Estimated by a model fitted to DFT

ML-r2SCAN+rVV10 gives F-43m CuBr(111)A on P4/mmm K2PdCl4(100) a separation work of 0.2 J/m^2.

ML-r2SCAN+rVV10 predicts that the Cu2SnTe3(010)/zirconium dodecaboride (110) interface has a separation work of 1.7 J/m^2.

ML-r2SCAN+rVV10 predicts that a platinum(111)/VSi-ended A15-structured trivanadium silicide (001) stack (remark: this method has passed no lab check, and failed one on pairs that react) has an ideal work of separation (W_sep) of 5.4 J/m^2.

ML-r2SCAN+rVV10 gives the Ti3AlC(100)/RbYS2(0001) interface (remark: this method failed a lab check: work of separation) a separation work of 0.3 J/m^2.

ML-r2SCAN+rVV10 gives Fd-3m ScNi2(100) on P213 CoSi(100) a separation work of 3.5 J/m^2.

ML-r2SCAN+rVV10 predicts that the Y4C5(110)/YNi2(100) interface has a separation work of 2.6 J/m^2.

ML-r2SCAN+rVV10 predicts that the SrPd5(10-10)/barium magnesium fluoride (010) interface (remark: this method failed a lab check: work of separation) has a separation work of 0.6 J/m^2.

ML-r2SCAN+rVV10 predicts that the diyttrium carbide (0001)/triiron aluminide (111) interface has a separation work of 2.7 J/m^2.

ML-r2SCAN+rVV10 predicts that the CoPt(101)/potassium bismuthide (0001) interface (remark: this method failed a lab check: work of separation) has a separation work of 1.1 J/m^2.

ML-r2SCAN+rVV10 gives the hafnium ditelluride (0001)/PaAs(100) interface a separation work of 0.7 J/m^2.

ML-r2SCAN+rVV10 gives the chromium(100)/AgIn5Se8(001) interface (remark: this method failed a lab check: work of separation) a separation work of 1.9 J/m^2.

ML-r2SCAN+rVV10 predicts that Fm-3m Ir(111) on Pnma TlAgTe(100) (remark: this method failed a lab check: work of separation) has a separation work of 1.7 J/m^2.